# Predictions of a model fitted to DFT for known or invented materials (not calculations)

1. Sn in Ta at 700 K: ML-DFT-r2SCAN free energy of segregation to grain boundaries -0.44 eV
2. Mg-doped Cu at 600 K: ML-DFT-r2SCAN free energy of segregation to grain boundaries -0.46 eV
3. O-doped Au at 900 K: ML-DFT-r2SCAN free energy of segregation to grain boundaries -0.34 eV
4. Sc-doped Al at 550 K: ML-DFT-r2SCAN free energy of segregation to grain boundaries -0.38 eV
5. Be-doped Mo at 700 K: ML-DFT-r2SCAN free energy of segregation to grain boundaries -1.34 eV
6. Ge-doped Cu at 550 K: ML-DFT-r2SCAN free energy of segregation to grain boundaries -0.39 eV
7. Bi dissolved in Co (hcp) at 700 K: ML-DFT-r2SCAN free energy of segregation to grain boundaries -0.95 eV
8. H-doped W at 650 K: ML-DFT-r2SCAN free energy of segregation to grain boundaries -1.41 eV
9. Se-doped Ni at 650 K: ML-DFT-r2SCAN free energy of segregation to grain boundaries -0.90 eV
10. B in Au at 550 K: ML-DFT-r2SCAN free energy of segregation to grain boundaries -0.25 eV
11. Sn-doped Al at 900 K: ML-DFT-r2SCAN free energy of segregation to grain boundaries -0.64 eV
12. Ga in Rh at 600 K: ML-DFT-r2SCAN free energy of segregation to grain boundaries -0.33 eV
13. Zn in Ir at 800 K: ML-DFT-r2SCAN free energy of segregation to grain boundaries -0.30 eV
14. B in Co at 550 K: ML-DFT-r2SCAN free energy of segregation to grain boundaries -1.47 eV
15. In in Ag at 550 K: ML-DFT-r2SCAN free energy of segregation to grain boundaries -0.13 eV
16. F in Ti at 850 K: ML-DFT-r2SCAN free energy of segregation to grain boundaries -0.15 eV
17. Ba-doped Cu at 450 K: ML-DFT-r2SCAN free energy of segregation to grain boundaries -2.33 eV
18. Tl in W at 650 K: ML-DFT-r2SCAN free energy of segregation to grain boundaries -1.88 eV
19. I-doped Rh at 600 K: ML-DFT-r2SCAN free energy of segregation to grain boundaries -1.32 eV
20. H-doped Au at 650 K: ML-DFT-r2SCAN free energy of segregation to grain boundaries -0.13 eV
21. Sb-doped Cu at 700 K: ML-DFT-r2SCAN free energy of segregation to grain boundaries -0.72 eV
22. N-doped Cu at 400 K: ML-DFT-r2SCAN free energy of segregation to grain boundaries -0.68 eV
23. F-doped Al at 750 K: ML-DFT-r2SCAN free energy of segregation to grain boundaries -0.73 eV
24. Zr-doped Al at 900 K: ML-DFT-r2SCAN free energy of segregation to grain boundaries -0.42 eV